Surrogate-model predictions

crystal; space group; case; theory; remark; result
monoclinic HfO2; P21/c; 1NN complex of Se on the O sublattice with Mg occupying one Hf site; surrogate HSE06; -; E_B (neutral) 3.29 eV
wurtzite GaN; P63mc; Te on N's site next to interstitial F; surrogate HSE06; shallow levels aren't counted; ε(+1/0) measured down from the conduction band edge 2.38 eV
diamond cubic Si; Fd-3m; Zn substituting for Si paired with substitutional In on the Si site at nearest-neighbour distance; ML-estimated HSE06; shallow levels aren't counted; ε(0/-1) above the valence band maximum 0.51 eV
rutile TiO2; -; nearest-neighbor pair of a Cu interstitial and an Al atom occupying a Ti site; ML-predicted HSE06; -; binding energy of the complex formed via Al_Ti(-1) + Cu_i(+1) → Al_Ti–Cu_i(0) 0.26 eV
bulk 2H-MoS2; -; nearest-neighbour pair of substitutional As on the Mo site and the B-on-Mo substitution; ML-estimated HSE06; -; binding energy of the neutral pair 0.71 eV
α-Al2O3; -; As_Al-Te_O pair; ML-predicted HSE06; -; binding energy with the Fermi level at the valence band's top -1.65 eV
α-quartz SiO2; -; Zn substituting for Si paired with an extra, interstitial O atom; ML-estimated HSE06; shallow levels aren't counted; location of ε(-1/-2) above the valence band edge 4.36 eV
4H-SiC; P63mc; K interstitial with the Co_C substitutional defect as its nearest neighbour; ML-predicted HSE06; -; complex binding energy for total charge +2 0.11 eV
wurtzite ZnO; P63mc; Al_Zn substitution paired with a Cu_i interstitial; ML-estimated HSE06; -; binding energy of the complex formed via Al_Zn(+1) + Cu_i(+2) → Al_Zn–Cu_i(+3) -1.14 eV
fluorite-type CoSi2; -; vacancy-assisted Cu on Si sites (with V_Si); ML-r2SCAN; -; hopping barrier for long-range diffusion 1.69 eV
Hf0.5Zr0.5O2 in hafnia's polar orthorhombic form, with Hf and Zr in alternate (001) planes; -; Cu_i-H_i complex; estimated HSE06; -; binding energy for E_F pinned at the host's own trapped hole's level -0.45 eV
β-Si3N4; -; B on Si's site next to a vacancy of Si; ML-predicted HSE06; shallow levels aren't counted; location of ε(0/-1) above the valence band edge 1.34 eV
zinc-blende GaAs; -; As on Ga's site next to Be on Ga's site; ML-predicted HSE06; -; binding energy of the pair in charge state 0 0.3 eV
w-AlN; -; C_Al-N_i complex; ML-estimated HSE06; shallow levels aren't counted; +2/+1 ionization level above the VBM 1.25 eV
β-Ga2O3; -; substitutional Sc on the Ga site with Fe on the Ga sublattice as its nearest neighbour; ML-predicted HSE06; -; binding energy (positive if they attract) (Fermi level at the host's own trapped hole's level) 0.11 eV
rhombohedral LaAlO3; -; antimony at a lanthanum site beside sodium substituting for lanthanum; surrogate HSE06; shallow levels aren't counted; +1/0 level, VBM-referenced 0.38 eV
rock-salt MgO; -; interstitial Cr atom directly beside a single H interstitial; ML-HSE06; -; binding energy (positive if they attract) (Cr_i(+1) + H_i(+1) → Cr_i–H_i(+2)) -0.04 eV
C; Fd-3m; complex of S substituting for C and a Cu interstitial; surrogate HSE06; -; binding energy (positive if they attract) (S_C(+2) + Cu_i(+1) → S_C–Cu_i(+3)) -2.4 eV
α-quartz GeO2; -; C atom occupying an O site paired with N in place of one O atom; estimated HSE06; shallow levels aren't counted; location of ε(+4/+3) above the valence band edge 0.26 eV
monoclinic ZrO2; -; O_i defect next to the P-on-O substitution; ML-HSE06; shallow levels aren't counted; transition level below conduction band (+7/+5) 4.61 eV
orthorhombic Si2N2O; -; nearest-neighbour pair of one S atom in place of a host O atom and Mg occupying one Si site; ML-estimated HSE06; shallow levels aren't counted; ε(0/-1) − E_V 2.27 eV
2H-WS2; -; Li_W-Nb_W complex; surrogate HSE06; -; charge-neutral pair binding energy 0.41 eV